These calculated values have been blurred a little, so none is exact

Task: estimate the approximate r2SCAN result for the Br interstitial in the +1 charge state in YF3 (Pnma) (orthorhombic).
Answer: migration barrier (along [0 1 0]) 1.22 eV

Q: What does approximate HSE06 give for migration of interstitial Br in HfO2 (Pca21) (polar orthorhombic, charge -1) (remark: In r2SCAN a form with the displaced host atom further from the guest, or the host further rearranged, lies up to 0.3 eV below the lowest compact form)?
A: The migration barrier (along [0 0 1]) is 1.1 eV.

Task: estimate the approximate r2SCAN result for H_i(-1) in MgO (rock-salt).
Answer: migration enthalpy (in all three dimensions) 0.65 eV

Task: estimate the approximate HSE06 result for Zn_int(0) in diamond (remark: At the lowest form the closed shell isn't the lowest electronic state; In r2SCAN, at the lowest form, the triplet lies only -0.04 eV from the closed shell before it relaxes, and no path was calculated in it).
Answer: migration enthalpy (along [1 0 -1]) 2.34 eV

Task: estimate the approximate r2SCAN result for the -1 state of As on interstitial sites in Si (diamond-cubic).
Answer: migration energy (in all three dimensions) 0.93 eV

Q: What does approximate r2SCAN give for Pd migration by the interstitial mechanism in Y3Al5O12 (Ia-3d) (garnet, charge 0)?
A: The migration energy (in all three dimensions) is 0.74 eV.

Q: What does approximate r2SCAN give for Be atom at an interstitial site [+2] in Si2N2O (orthorhombic)?
A: The migration barrier (along [0 0 1]) is 1.41 eV.

Task: estimate the approximate r2SCAN result for Ru_i [+2] in GaAs (F-43m) (zinc-blende) (remark: At the highest saddle the closed shell isn't the lowest electronic state; If the spin changes on the way, to 2 unpaired electrons, the barrier in r2SCAN in the smaller cell could be as low as 1.29 eV; If the spin changes on the way, to 4 unpaired electrons, the barrier in r2SCAN in the smaller cell could be as low as 1.36 eV).
Answer: hopping barrier for long-range diffusion (in all three dimensions) 1.79 eV

Q: What does approximate r2SCAN give for the Ta_Ti–V_Ti complex in TiN (rock-salt)?
A: The kinetic barrier to long-range diffusion (in all three dimensions) is 4.46 eV.

Task: estimate the approximate r2SCAN result for vacancy-mediated La diffusion in GaP (F-43m) (zinc-blende, on Ga's site, paired with a vacancy of Ga, charge -3) (remark: The r2SCAN search in 216 sites also met a path whose top is at only about 2.2 eV).
Answer: migration barrier (in all three dimensions) 2.55 eV

Task: estimate the approximate HSE06 result for P hopping via vacancies in Si3N4 (P63/m) (β-phase, on N's site, paired with a vacancy of N, charge +1) (remark: At the highest saddle the closed shell isn't the lowest electronic state).
Answer: hopping barrier for long-range diffusion (along [0 0 1]) 5.28 eV

Q: What does approximate HSE06 give for interstitial Br diffusion in SrTiO3 (I4/mcm) (tetragonal, charge +1) (remark: The lowest form's or the saddle's largest moves, in the smaller cell and then in HSE06, add up to over 0.8 Å, so HSE06's value is less sure)?
A: The migration energy (in all three dimensions) is 1.36 eV.